Machine-learning estimates, not calculations

Task: estimate the estimated r2SCAN+rVV10 result for cubic ScPd<sub>3</sub>(111) deposited on foordite SnNb<sub>2</sub>O<sub>6</sub>(100) (remark: this method failed a lab check: work of separation).
Answer: interface separation energy 1.61 J/m2

Q: What does estimated r2SCAN+rVV10 give for trigonal Ag<sub>2</sub>BaS<sub>2</sub>(0001) deposited on hexagonal Si<sub>3</sub>N<sub>4</sub>(0001)?
A: The interface separation energy is 1.55 J/m2.

Q: What does estimated r2SCAN+rVV10 give for trigonal BaZnO<sub>2</sub>(01-12) deposited on orthorhombic PbZrO<sub>3</sub>(001)?
A: The interface separation energy is 1.76 J/m2.

Task: estimate the estimated r2SCAN+rVV10 result for hexagonal MgB<sub>2</sub>(0001) deposited on orthorhombic ZnSb(001) (remark: this method failed a lab check: work of separation).
Answer: interface separation energy 1.88 J/m2

Task: estimate the estimated r2SCAN+rVV10 result for α-W(111) deposited on rhombohedral NaInS<sub>2</sub>(10-14) (remark: this method failed a lab check: work of separation).
Answer: interface separation energy 2.17 J/m2

Q: What does estimated r2SCAN+rVV10 give for Pmmn CuTe(001) on Pnnm NiSb2(010)?
A: The interface separation energy is 0.36 J/m2.

Q: What does estimated r2SCAN+rVV10 give for hexagonal YCu<sub>5</sub>(10-10) deposited on trigonal GaPO<sub>4</sub>(0001) (remark: this method failed a lab check: work of separation)?
A: The interface separation energy is 3 J/m2.

Task: estimate the estimated r2SCAN+rVV10 result for trigonal CaI<sub>2</sub>(0001) deposited on cubic ScN(100).
Answer: interface separation energy 0.26 J/m2

Q: What does estimated r2SCAN+rVV10 give for cubic NdB<sub>6</sub>(111) deposited on trigonal Ti<sub>2</sub>O(10-10)?
A: The interface separation energy is 4.03 J/m2.

Q: What does estimated r2SCAN+rVV10 give for cubic ZrB<sub>12</sub>(100) deposited on fcc Cu(111)?
A: The interface separation energy is 3.01 J/m2.

Q: What does estimated r2SCAN+rVV10 give for α-Pt<sub>2</sub>Si(112) deposited on rhombohedral RbTmO<sub>2</sub>(10-11) (remark: this method failed a lab check: work of separation)?
A: The interface separation energy is 0.78 J/m2.

Q: What does estimated r2SCAN+rVV10 give for tetragonal Pd<sub>4</sub>S(001) deposited on orthorhombic PbZrO<sub>3</sub>(001) (remark: this method failed a lab check: work of separation)?
A: The interface separation energy is 1.52 J/m2.

Task: estimate the estimated r2SCAN+rVV10 result for hexagonal Pt<sub>2</sub>Si<sub>3</sub>(10-10) deposited on orthorhombic AgCu<sub>2</sub>PS<sub>4</sub>(010) (remark: this method failed a lab check: work of separation).
Answer: interface separation energy 0.76 J/m2

Q: What does estimated r2SCAN+rVV10 give for MoSi<sub>2</sub>(110) covered by Ti(0001) (remark: this method has passed no lab check, and failed one on pairs that react)?
A: The work of interfacial separation per unit area is 4.61 J/m2.

Task: estimate the estimated r2SCAN+rVV10 result for NaCl-type ErAs(100) deposited on trigonal Ag<sub>2</sub>F(01-11).
Answer: interface separation energy 1.54 J/m2

Q: What does estimated r2SCAN+rVV10 give for CsCl-type PrHg(100) deposited on orthorhombic InPO<sub>4</sub>(011) (remark: this method failed a lab check: work of separation)?
A: The interface separation energy is 2.89 J/m2.